# Neural-network predictions for known or invented materials (not simulated directly)

ML-DFT-r2SCAN predicts that V4GaGeS2 (P-6m2, #187) has an electrical resistivity at 300 K of 64 μΩ-cm.